At the ML-DFT (r2SCAN) level, Hg2MnTe3 (Imm2) shows a hole mass of 0.62 m_e. At the ML-r2SCAN+rVV10 level, C12H24F3O12Pr (R3, No. 146) shows a hole mass of 12.8 m_e. According to ML-DFT (r2SCAN), Fe6TeO12 (R-3, No. 148) has a hole mass of 4.4 m_e. According to ML-r2SCAN+rVV10, Fe2H2BBr3IN (P21/c, No. 14) has a hole mass of 5.0 m_e. According to ML-DFT (r2SCAN), K7RbSrLa14F52 (Cmmm, No. 65) has a hole mass of 11.4 m_e. According to ML-r2SCAN+U, V4HF11 (P1, No. 1) has a hole mass of 14.9 m_e. At the ML-DFT (r2SCAN) level, Rb2PbZr3O8 (R3m, No. 160) shows a hole mass of 3.12 m_e. At the ML-r2SCAN+rVV10 level, CuTe2I (P21/c, No. 14) shows a hole mass of 1.45 m_e. At the ML-r2SCAN+rVV10 level, AsS3 (R32, No. 155) shows a hole mass of 2.01 m_e. According to ML-DFT (r2SCAN), Mg3Sc5Cd2Mo5O20 (P21, No. 4) has a hole mass of 12.3 m_e. At the ML-r2SCAN+rVV10 level, Hg2InAlCl4 (Cm, No. 8) shows a hole mass of 0.37 m_e. According to ML-r2SCAN+rVV10, Ca2HBr2F (R-3m, No. 166) has a hole mass of 2.07 m_e. According to ML-DFT (r2SCAN), Ba2InF7 (Pnma, No. 62) has a hole mass of 17.5 m_e. At the ML-r2SCAN+rVV10 level, C10H8Br2ZnPd2 (P212121, No. 19) shows a hole mass of 5.2 m_e. According to ML-r2SCAN+rVV10, RbCsHgBr4 (P1, No. 1) has a hole mass of 1.84 m_e. At the ML-r2SCAN+rVV10 level, Zn2BeS3 (Cc, No. 9) shows a hole mass of 0.80 m_e. According to ML-r2SCAN+rVV10, C11H19Cl2NO3RuS2 (P-1, No. 2) has a hole mass of 22.6 m_e. According to ML-r2SCAN+U, CaNi3(P2O7)2 (P21/c, No. 14) has a hole mass of 13.2 m_e. At the ML-r2SCAN+rVV10 level, CdC10Te2H8Cl2 (Cmmm, No. 65) shows a hole mass of 0.97 m_e. At the ML-DFT (r2SCAN) level, CsCu2H3 (Cmcm, No. 63) shows a hole mass of 1.36 m_e. At the ML-r2SCAN+U+rVV10 level, Rb4Cd2Br3Cl2F3 (C2/m, No. 12) shows a hole mass of 4.4 m_e. According to ML-r2SCAN+U+rVV10, KCaSbCl6 (P-3) has a hole mass of 9.0 m_e. According to ML-r2SCAN+rVV10, Ba5Sn2P6 (Pbam) has a hole mass of 0.68 m_e. At the ML-r2SCAN+rVV10 level, Cs4Sn4Ge3Te12 (P-1) shows a hole mass of 1.74 m_e.